Estimates for ideal, clean interfaces

{"compound": "RbTbSe2(10-14) with a NiSi2(111) overlayer", "method": "ML-estimated r2SCAN+rVV10", "remark": "this method failed a lab check: work of separation", "work of separation W_sep [J/m^2]": 0.54}
{"compound": "Fm-3m NaF(100) on P4/nmm ThOTe(001)", "method": "ML-estimated r2SCAN+rVV10", "work of separation W_sep [J/m^2]": 0.2}
{"compound": "LaPt2(110) with a MnPd(101) overlayer", "method": "ML-estimated r2SCAN+rVV10", "work of separation W_sep [J/m^2]": 3.22}
{"compound": "BaBiO3(001) with an Al(111) overlayer", "method": "ML-estimated r2SCAN+rVV10", "remark": "this method failed a lab check: work of separation", "work of separation W_sep [J/m^2]": 1.51}
{"compound": "P41212 Ti5Si4(100) on Cmc21 Ag2GeS3(010)", "method": "ML-estimated r2SCAN+rVV10", "remark": "this method failed a lab check: work of separation", "work of separation W_sep [J/m^2]": 2.77}
{"compound": "YVO4(100) with a Ru(0001) overlayer", "method": "ML-estimated r2SCAN+rVV10", "remark": "this method failed a lab check: work of separation", "work of separation W_sep [J/m^2]": 1.07}
{"compound": "Zr(10-10) with an In(101) overlayer", "method": "ML-estimated r2SCAN+rVV10", "work of separation W_sep [J/m^2]": 2.52}
{"compound": "Fm-3m Ag(110) on P-3m1 Li2CeP2(0001)", "method": "ML-estimated r2SCAN+rVV10", "remark": "this method failed a lab check: work of separation", "work of separation W_sep [J/m^2]": 1.01}
{"compound": "Pt2Si(112) with a Ta3B2(111) overlayer", "method": "ML-estimated r2SCAN+rVV10", "work of separation W_sep [J/m^2]": 4.01}
{"compound": "Nb2C(01−12) covered by Pt(111)", "method": "ML-estimated r2SCAN+rVV10", "remark": "this method has passed no lab check, and failed one on pairs that react", "work of separation W_sep [J/m^2]": 4.7}
{"compound": "AuBr(001) with an AgGaS2(101) overlayer", "method": "ML-estimated r2SCAN+rVV10", "work of separation W_sep [J/m^2]": 0.22}
{"compound": "Si2N2O(110) with a Cr(110) overlayer", "method": "ML-estimated r2SCAN+rVV10", "remark": "this method failed a lab check: work of separation", "work of separation W_sep [J/m^2]": 2.39}
{"compound": "hexagonal Co(10-11) with a CoSn2(110) overlayer", "method": "ML-estimated r2SCAN+rVV10", "work of separation W_sep [J/m^2]": 2.96}
{"compound": "Na(100) with a CuAl(11-2) overlayer", "method": "ML-estimated r2SCAN+rVV10", "work of separation W_sep [J/m^2]": 1.15}
{"compound": "R-3c LaCuO3(10-14) on Pm-3m KMgH3(110)", "method": "ML-estimated r2SCAN+rVV10", "remark": "this method failed a lab check: work of separation", "work of separation W_sep [J/m^2]": 2.76}
{"compound": "BaSiN2(010) with a RuO2(100) overlayer", "method": "ML-estimated r2SCAN+rVV10", "remark": "this method failed a lab check: work of separation", "work of separation W_sep [J/m^2]": 1.13}